# Estimates from a network trained on simulations for real and hypothetical materials (not first-principles results)

With an ML model of a dielectric-dependent hybrid with spin–orbit coupling, we obtain for NaNbO3/Ba0.5Pb0.5Hf0.25Ti0.75O3, pseudomorphic on Ba0.5Sr0.5TiO3(001) (remark: this method failed a lab check) a band offset CBM(Ba0.5Pb0.5Hf0.25Ti0.75O3) − CBM(NaNbO3) of 0.2 eV. Calculations on β-Al0.25In0.5Ga1.25O3/β-Al1.5Ga0.5O3 on β-Al0.5Ga1.5O3(001) with an ML model of a dielectric-dependent hybrid with spin–orbit coupling (remark: this method failed a lab check) yield a band offset CBM(β-Al1.5Ga0.5O3) − CBM(β-Al0.25In0.5Ga1.25O3) of 1.5 eV. Calculations on BaZrxSn1−xO3 (x = 0.5)/SrHfO3, pseudomorphic on K0.5Na0.5NbO3(001) with an ML model of a dielectric-dependent hybrid with spin–orbit coupling (remark: this method failed a lab check) yield a band offset CBM(SrHfO3) − CBM(BaZr0.5Sn0.5O3) of -0.3 eV. With an ML model of a dielectric-dependent hybrid with spin–orbit coupling, we obtain for SrSnxTi1−xO3 (x = 0.25)/SrxPb1−xZrO3 (x = 0.5), pseudomorphic on LaAl0.75Lu0.25O3(001) (remark: this method failed a lab check) a band offset CBM(Sr0.5Pb0.5ZrO3) − CBM(SrSn0.25Ti0.75O3) of 1.3 eV. Calculations on NaSbO3/BaxPb1−xTiO3 (x = 0.5), pseudomorphic on SrTiO3(001) with an ML model of a dielectric-dependent hybrid with spin–orbit coupling (remark: this method failed a lab check) yield a band offset CBM(Ba0.5Pb0.5TiO3) − CBM(NaSbO3) of 1.0 eV. Calculations on LaGaO3/BaSnO3, pseudomorphic on K0.5Ag0.5NbO3(001) with an ML model of a dielectric-dependent hybrid with spin–orbit coupling (remark: this method failed a lab check) yield a band offset CBM(BaSnO3) − CBM(LaGaO3) of -2.6 eV. Calculations on La0.5Bi0.5Al0.25Sc0.75O3/BiAlxSc1−xO3 (x = 0.25), pseudomorphic on K0.5Na0.5TaO3(001) with an ML model of a dielectric-dependent hybrid with spin–orbit coupling (remark: this method failed a lab check) yield a band offset CBM(BiAl0.25Sc0.75O3) − CBM(La0.5Bi0.5Al0.25Sc0.75O3) of -0.2 eV. With an ML model of a dielectric-dependent hybrid with spin–orbit coupling, we obtain for SrZrxSn1−xO3 (x = 0.75)/LaxBi1−xScO3 (x = 0.5), pseudomorphic on SrZr0.75Sn0.25O3(001) (remark: this method failed a lab check) a band offset CBM(La0.5Bi0.5ScO3) − CBM(SrZr0.75Sn0.25O3) of -1.2 eV. With an ML model of a dielectric-dependent hybrid with spin–orbit coupling, we obtain for LaAl0.5Y0.5O3/LaYO3 on SrTiO3(001) (remark: this method failed a lab check) a band offset CBM(LaYO3) − CBM(LaAl0.5Y0.5O3) of 0.1 eV. With an ML model of a dielectric-dependent hybrid with spin–orbit coupling, we obtain for BaTiO3/LaAlxSc1−xO3 (x = 0.5), pseudomorphic on BaHf0.25Ti0.75O3(001) (remark: this method failed a lab check) a band offset CBM(LaAl0.5Sc0.5O3) − CBM(BaTiO3) of 2.8 eV. With an ML model of a dielectric-dependent hybrid with spin–orbit coupling, we obtain for PbTiO3/SrTixZr1−xO3 (x = 0.5), pseudomorphic on PbTiO3(001) (remark: this method failed a lab check) a band offset CBM(SrTi0.5Zr0.5O3) − CBM(PbTiO3) of 0.9 eV. Calculations on YScO3/SrTiO3, pseudomorphic on CaZrO3(001) with an ML model of a dielectric-dependent hybrid with spin–orbit coupling (remark: this method failed a lab check) yield a band offset CBM(SrTiO3) − CBM(YScO3) of -2.9 eV. Calculations on BaSnO3/BaSn0.75Ge0.25O3 on LaYO3(001) with an ML model of a dielectric-dependent hybrid with spin–orbit coupling (remark: this method failed a lab check) yield a band offset CBM(BaSn0.75Ge0.25O3) − CBM(BaSnO3) of -0.5 eV. Calculations on AgNbxSb1−xO3 (x = 0.75)/AgNbO3, pseudomorphic on SrTiO3(001) with an ML model of a dielectric-dependent hybrid with spin–orbit coupling (remark: this method failed a lab check) yield a band offset CBM(AgNbO3) − CBM(AgNb0.75Sb0.25O3) of -0.1 eV. Calculations on CaSnO3/AgSbO3, pseudomorphic on SrTiO3(001) with an ML model of a dielectric-dependent hybrid with spin–orbit coupling (remark: this method failed a lab check) yield a band offset CBM(AgSbO3) − CBM(CaSnO3) of -2.8 eV. With an ML model of a dielectric-dependent hybrid with spin–orbit coupling, we obtain for SrZr0.75Hf0.25O3/K0.5Ag0.5Nb0.75Sb0.25O3 on PrScO3(001) (remark: this method failed a lab check) a band offset CBM(K0.5Ag0.5Nb0.75Sb0.25O3) − CBM(SrZr0.75Hf0.25O3) of -2.5 eV. Calculations on BaHfxTi1−xO3 (x = 0.75)/YLuO3, pseudomorphic on SrZr0.5Hf0.5O3(001) with an ML model of a dielectric-dependent hybrid with spin–orbit coupling (remark: this method failed a lab check) yield a band offset CBM(YLuO3) − CBM(BaHf0.75Ti0.25O3) of 2.4 eV. Calculations on LaScxIn1−xO3 (x = 0.75)/KNbxSb1−xO3 (x = 0.5), pseudomorphic on Ba0.5Sr0.5HfO3(001) with an ML model of a dielectric-dependent hybrid with spin–orbit coupling (remark: this method failed a lab check) yield a band offset CBM(KNb0.5Sb0.5O3) − CBM(LaSc0.75In0.25O3) of -2.5 eV. With an ML model of a dielectric-dependent hybrid with spin–orbit coupling, we obtain for LaAlxLu1−xO3 (x = 0.5)/KTaxNb1−xO3 (x = 0.75), pseudomorphic on PbSnO3(001) (remark: this method failed a lab check) a band offset CBM(KTa0.75Nb0.25O3) − CBM(LaAl0.5Lu0.5O3) of -3.2 eV. Calculations on PbHfO3/LaScxLu1−xO3 (x = 0.75), pseudomorphic on SrSnO3(001) with an ML model of a dielectric-dependent hybrid with spin–orbit coupling (remark: this method failed a lab check) yield a band offset CBM(LaSc0.75Lu0.25O3) − CBM(PbHfO3) of 2.3 eV. With an ML model of a dielectric-dependent hybrid with spin–orbit coupling, we obtain for YxBi1−xGaO3 (x = 0.5)/SrTiO3, pseudomorphic on KTaO3(001) (remark: this method failed a lab check) a band offset CBM(SrTiO3) − CBM(Y0.5Bi0.5GaO3) of -1.3 eV. Calculations on LaxBi1−xScO3 (x = 0.5)/LaScO3, pseudomorphic on BaTiO3(001) with an ML model of a dielectric-dependent hybrid with spin–orbit coupling (remark: this method failed a lab check) yield a band offset CBM(LaScO3) − CBM(La0.5Bi0.5ScO3) of 1.5 eV. With an ML model of a dielectric-dependent hybrid with spin–orbit coupling, we obtain for β-Al0.5In0.25Ga1.25O3/β-AlInxGa1−xO3 (x = 0.5), pseudomorphic on β-Al1.5Ga0.5O3(001) (remark: this method failed a lab check) a band offset CBM(β-AlIn0.5Ga0.5O3) − CBM(β-Al0.5In0.25Ga1.25O3) of -0.1 eV. With an ML model of a dielectric-dependent hybrid with spin–orbit coupling, we obtain for β-In0.5Ga1.5O3/β-Al0.25In0.25Ga1.5O3 on β-Al0.5Ga1.5O3(010) (remark: this method failed a lab check) a band offset CBM(β-Al0.25In0.25Ga1.5O3) − CBM(β-In0.5Ga1.5O3) of 0.5 eV. With an ML model of a dielectric-dependent hybrid with spin–orbit coupling, we obtain for β-(AlxGa1−x)2O3 (x = 0.375)/β-Al0.25In0.5Ga1.25O3, pseudomorphic on β-Al0.75In0.5Ga0.75O3(010) (remark: this method failed a lab check) a band offset CBM(β-Al0.25In0.5Ga1.25O3) − CBM(β-Al0.75Ga1.25O3) of -0.9 eV. Calculations on KTaxNb1−xO3 (x = 0.75)/AgTaxNb1−xO3 (x = 0.5), pseudomorphic on BaSn0.75Ti0.25O3(001) with an ML model of a dielectric-dependent hybrid with spin–orbit coupling (remark: this method failed a lab check) yield a band offset CBM(AgTa0.5Nb0.5O3) − CBM(KTa0.75Nb0.25O3) of -0.1 eV. Calculations on LaScxIn1−xO3 (x = 0.25)/KNbxSb1−xO3 (x = 0.5), pseudomorphic on LaScO3(001) with an ML model of a dielectric-dependent hybrid with spin–orbit coupling (remark: this method failed a lab check) yield a band offset CBM(KNb0.5Sb0.5O3) − CBM(LaSc0.25In0.75O3) of -1.6 eV. Calculations on SrZrxSn1−xO3 (x = 0.25)/SrSnO3, pseudomorphic on Ca0.5Pb0.5Zr0.5Hf0.5O3(001) with an ML model of a dielectric-dependent hybrid with spin–orbit coupling (remark: this method failed a lab check) yield a band offset CBM(SrSnO3) − CBM(SrZr0.25Sn0.75O3) of -1.2 eV. Calculations on LaxY1−xGaO3 (x = 0.5)/LaGaO3, pseudomorphic on SrTiO3(001) with an ML model of a dielectric-dependent hybrid with spin–orbit coupling (remark: this method failed a lab check) yield a band offset CBM(LaGaO3) − CBM(La0.5Y0.5GaO3) of -0.1 eV. With an ML model of a dielectric-dependent hybrid with spin–orbit coupling, we obtain for LaGaO3/LaScxLu1−xO3 (x = 0.5), pseudomorphic on CaZrO3(001) (remark: this method failed a lab check) a band offset CBM(LaSc0.5Lu0.5O3) − CBM(LaGaO3) of 1.2 eV. With an ML model of a dielectric-dependent hybrid with spin–orbit coupling, we obtain for β-Al0.25In0.25Ga1.5O3/β-Al0.75Ga1.25O3 on β-Al0.25Ga1.75O3(−201) (remark: this method failed a lab check) a band offset CBM(β-Al0.75Ga1.25O3) − CBM(β-Al0.25In0.25Ga1.5O3) of 0.5 eV. Calculations on KxAg1−xNbO3 (x = 0.5)/SrSnO3, pseudomorphic on NdScO3(001) with an ML model of a dielectric-dependent hybrid with spin–orbit coupling (remark: this method failed a lab check) yield a band offset CBM(SrSnO3) − CBM(K0.5Ag0.5NbO3) of 0.7 eV.